- RuPS (P2₁/c, No. 14), substitutional fluorine impurity at the sulfur site: ML-r²SCAN with HSE06 band edges (remark: further charges may be stable) (1-/0) CTL above the VBM 0.9 eV
- In₂Se₅ (C2/m, No. 12), substitutional fluorine impurity at the selenium site: an ML model of the study of a defect (r²SCAN+rVV10, against HSE06's band edges, with one trapped carrier's self-interaction removed) (remark: further charges may be stable) formation energy of the defect with the Fermi level at mid-gap, under growth conditions that favour it 0.7 eV
- La₄Al₂N (I4/mmm, No. 139): ML-DFT (r2SCAN) formation energy -0.6 eV/atom
- PtSi (101) deposited on Bi₂Te₂Se (0001): ML-r²SCAN+rVV10 with HSE06 band edges (remark: this method failed a lab check) barrier height Φ_Bn -0.7 eV
- interface of Si₁₋ₓGeₓ (x = 0.96875) with InP grown on InP(001): ML-HSE06 with spin–orbit coupling (remark: this method failed a lab check) conduction band lineup (InP measured from Si₀.₀₃₁₂₅Ge₀.₉₆₈₇₅) 0.2 eV
- interface of InₓGa₁₋ₓAs (x = 0.4375) with GaAs grown on InP(001): ML-HSE06 with spin–orbit coupling (remark: this method failed a lab check) valence band lineup (In₀.₄₃₇₅Ga₀.₅₆₂₅As measured from GaAs) -0.1 eV
- AgPdNbO₄ (Ama2, No. 40): ML-hybrid DFT (HSE06) estimated band-gap energy 1.8 eV
- Nb₂O₅ (C2/c, No. 15), interstitial nitrogen: an ML model of the study of a defect (r²SCAN, against HSE06's band edges, with one trapped carrier's self-interaction removed) (remark: further charges may be stable) formation energy of the defect with the Fermi level at mid-gap, under growth conditions that favour it 4.1 eV
- B-terminated aluminium diboride-structured AlB₂ (0001)/Pd (001) interface: ML-r²SCAN+rVV10 (remark: this method failed a lab check) interface separation energy 4.3 J/m²
- Sr3CrN4 (Pmn21): ML-DFT (r2SCAN) m_h* 2.1 m_e
- Ta₃TeSe₂I₉ (R3̄m, No. 166), interstitial hydrogen: ML-hybrid DFT (HSE06) (remark: further charges may be stable) (0/1+) CTL above the VBM 0.8 eV
- Yb(OH)3 (R-3): ML-hybrid DFT (HSE06) estimated band-gap energy 5.0 eV